Properties predicted by machine learning (not simulated directly):

ML-r²SCAN gives glassy Se₆₆Ge₁₈S₁₆ (remark: a learned potential made the glass) a static dielectric constant of 7.07.